Estimated by a model fitted to DFT

orthorhombic W2C(010) on a tetragonal FePd(101) substrate by ML-r2SCAN+rVV10 → interface separation energy 3.95 J/m²
fcc Ac(100) on a cubic KTaO3(100) substrate by ML-r2SCAN+rVV10 (remark: this method failed a lab check: work of separation) → interface separation energy 0.71 J/m²
P6/mmm ZrB2(10-11) on C2/m NbAs2(10-1) by ML-r2SCAN+rVV10 → interface separation energy 1.88 J/m²
tetragonal MnO2(100) on a tetragonal RbN3(001) substrate by ML-r2SCAN+rVV10 → interface separation energy 0.71 J/m²
CsCl-type TbZn(110) on a tetragonal Ag4SiO4(111) substrate by ML-r2SCAN+rVV10 (remark: this method failed a lab check: work of separation) → interface separation energy 3.25 J/m²
hexagonal Tc(10-10) on a hexagonal AlN(11-20) substrate by ML-r2SCAN+rVV10 (remark: this method failed a lab check: work of separation) → interface separation energy 2.52 J/m²
Pnnm RuAs2(101) on I-42m Cu2CdSiTe4(001) by ML-r2SCAN+rVV10 → interface separation energy 1.19 J/m²
Nb(110)/Mg-ended cubic perovskite-type KMgF3(001) interface by ML-r2SCAN+rVV10 (remark: this method failed a lab check: a work of adhesion's change between two substrates) → work of interfacial separation per unit area 0.61 J/m²
bcc Na(110) on a tetragonal YSi2(103) substrate by ML-r2SCAN+rVV10 → interface separation energy 0.99 J/m²
rhombohedral IrF3(0001) on a rhombohedral CaCO3(0001) substrate by ML-r2SCAN+rVV10 → interface separation energy 0.88 J/m²
fcc Cu(100) on a tetragonal Ta2Ni(110) substrate by ML-r2SCAN+rVV10 → interface separation energy 4.28 J/m²
Pm-3m LuPd(110) on Cmcm NiB(110) by ML-r2SCAN+rVV10 → interface separation energy 3.31 J/m²
P4/mmm CuAu(101) on Fm-3m TiC(100) by ML-r2SCAN+rVV10 → interface separation energy 2.01 J/m²
orthorhombic Fe3Al2Si4(001) on a D022 NbGa3(101) substrate by ML-r2SCAN+rVV10 → interface separation energy 3.21 J/m²
tetragonal CoPt(100) on a tetragonal CoSn2(101) substrate by ML-r2SCAN+rVV10 → interface separation energy 2.97 J/m²
tetragonal CuMnAs(001) on a tetragonal ZnSnP2(100) substrate by ML-r2SCAN+rVV10 (remark: this method failed a lab check: work of separation) → interface separation energy 1.84 J/m²
Fm-3m PmPo(100) on I4/mmm Ca4Bi2O(001) by ML-r2SCAN+rVV10 (remark: this method failed a lab check: work of separation) → interface separation energy 1.06 J/m²
perovskite GdScO3(100) on a cubic Cu3TaSe4(110) substrate by ML-r2SCAN+rVV10 → interface separation energy 0.92 J/m²
Pm-3m TbZn(100) on Fm-3m Ir(111) by ML-r2SCAN+rVV10 → interface separation energy 4.61 J/m²
hexagonal MnAs(10-10) on a cubic TiRu(110) substrate by ML-r2SCAN+rVV10 → interface separation energy 2.82 J/m²
D03 Fe3Al(100) on a monoclinic Ba2ZnO3(001) substrate by ML-r2SCAN+rVV10 (remark: this method failed a lab check: work of separation) → interface separation energy 1.18 J/m²
La(111)/TiSi-ended Mn5Si3-type Ti5Si3(10−11) interface by ML-r2SCAN+rVV10 (remark: this method has passed no lab check, and failed one on pairs that react) → work of interfacial separation per unit area 2.61 J/m²
P63/mmc Ta3AlC2(0001) on Pm-3m HoTl(100) by ML-r2SCAN+rVV10 → interface separation energy 3.51 J/m²
Pm-3m YbPd(110) on Fd-3m LaPt2(110) by ML-r2SCAN+rVV10 → interface separation energy 2.51 J/m²
InSe(0001) [P6_3/mmc] on a rhombohedral RbErS2(0001) substrate by ML-r2SCAN+rVV10 → interface separation energy 0.25 J/m²
Os(0001)/antifluorite-type Na2O(111) interface by ML-r2SCAN+rVV10 (remark: this method failed a lab check: a work of adhesion's change between two substrates) → work of interfacial separation per unit area 0.75 J/m²
tetragonal WB(001) on an orthorhombic Y3Ge5(011) substrate by ML-r2SCAN+rVV10 → interface separation energy 2.49 J/m²
Fm-3m RbCl(110) on Cmcm Sr2Ta2O7(010) by ML-r2SCAN+rVV10 → interface separation energy 0.53 J/m²
fcc Au(100) on a tetragonal Pd4S(100) substrate by ML-r2SCAN+rVV10 → interface separation energy 2.85 J/m²
P63/mmc Ti(10-11) on Amm2 BaTiO3(100) by ML-r2SCAN+rVV10 (remark: this method failed a lab check: work of separation) → interface separation energy 3.46 J/m²
cubic YH2(111) on an orthorhombic Zr3AlN(001) substrate by ML-r2SCAN+rVV10 → interface separation energy 1.97 J/m²
TiN(001) on TaN-ended TaN(10−11) (tungsten carbide structure) by ML-r2SCAN+rVV10 (remark: this method has passed no lab check, and failed one on pairs that react) → work of interfacial separation per unit area 2.17 J/m²